Estimated by a model fitted to DFT

413 MAX phase AlTi₄N₃(0001)/D0a Cu₃Al(100) stack | ML-predicted r2SCAN+rVV10 | work of separation 4.27 J/m²
orthorhombic Zn₂SnO₄(001) [spinel (100)]/cubic NbRuSb(100) stack | ML-predicted r2SCAN+rVV10 | work of separation 1.89 J/m²
orthorhombic Cu₃Ge(001)/hexagonal PtSb(101̄0) stack | ML-predicted r2SCAN+rVV10 | work of separation 1.37 J/m²
orthorhombic Sr₂In₂O₅(100)/tetragonal BaHfN₂(001) stack | ML-predicted r2SCAN+rVV10 | work of separation 1.89 J/m²
Fm-3m ZrO2(111) on R-3m Cs2O(0001) | ML-predicted r2SCAN+rVV10 | work of separation 0.41 J/m²
orthorhombic YGe(001)/body-centered cubic Mo(100) stack | ML-predicted r2SCAN+rVV10 | work of separation 3.29 J/m²
orthorhombic Ti₃B₄(001)/orthorhombic SrSi₆N₈(110) stack | ML-predicted r2SCAN+rVV10 (remark: this method failed a lab check: work of separation) | work of separation 3.36 J/m²
CoAl(110) on TiO2(110) (brookite structure) | ML-predicted r2SCAN+rVV10 (remark: this method failed a lab check: a work of adhesion's change between two substrates) | work of separation 1.05 J/m²
cubic RuAl(100)/bct In(101) stack | ML-predicted r2SCAN+rVV10 | work of separation 3.93 J/m²
hexagonal Hf₂S(101̄2)/cubic NaF(100) stack | ML-predicted r2SCAN+rVV10 (remark: this method failed a lab check: work of separation) | work of separation 0.95 J/m²
B1 LiF(100)/cubic CsPbBr₃(100) stack | ML-predicted r2SCAN+rVV10 | work of separation 0.3 J/m²
hexagonal Ta₅N₆(0001)/TaN(101̄0) [P6̄2m] stack | ML-predicted r2SCAN+rVV10 | work of separation 3.54 J/m²
hexagonal CdS(112̄0)/cubic InP(110) stack | ML-predicted r2SCAN+rVV10 | work of separation 0.61 J/m²
tetragonal Bi₂OS₂(001)/trigonal CaCd₂Sb₂(0001) stack | ML-predicted r2SCAN+rVV10 | work of separation 0.51 J/m²
cubic ErSb(100)/hexagonal NdGa₂(101̄1) stack | ML-predicted r2SCAN+rVV10 | work of separation 1.43 J/m²
TiN(001) in contact with rock salt-type SrO(110) | ML-predicted r2SCAN+rVV10 (remark: this method failed a lab check: a work of adhesion's change between two substrates) | work of separation 1.4 J/m²
fcc Cu(111)/cubic BaZrO₃(110) stack | ML-predicted r2SCAN+rVV10 (remark: this method failed a lab check: work of separation) | work of separation 1.06 J/m²
bct In(101)/C15 PrPt₂(111) stack | ML-predicted r2SCAN+rVV10 | work of separation 2.44 J/m²
Pnma Cr3C2(001) on P6/mmm NbAu2(11-20) | ML-predicted r2SCAN+rVV10 | work of separation 4.56 J/m²
TiSi₂(021) [Cmcm]/trigonal MgBr₂(0001) stack | ML-predicted r2SCAN+rVV10 (remark: this method failed a lab check: work of separation) | work of separation 0.22 J/m²
F-43m HoNiSb(110) on I-42m Cu2HgSiTe4(103) | ML-predicted r2SCAN+rVV10 | work of separation 1.24 J/m²
hexagonal Ru₇B₃(0001)/Td-TaIrTe₄(001) stack | ML-predicted r2SCAN+rVV10 | work of separation 2.03 J/m²
cubic Pd₁₆S₇(110)/monoclinic As₂Te₃(201) stack | ML-predicted r2SCAN+rVV10 (remark: this method failed a lab check: work of separation) | work of separation 1.57 J/m²
Sb(0001) in contact with TiO₂(001) (anatase type) | ML-predicted r2SCAN+rVV10 (remark: this method failed a lab check: a work of adhesion's change between two substrates) | work of separation 0.33 J/m²